# Surrogate-model predictions

[ML-r2SCAN+rVV10] NaI (P42/ncm, no. 138): formation energy from the elements = -1.42 eV atom⁻¹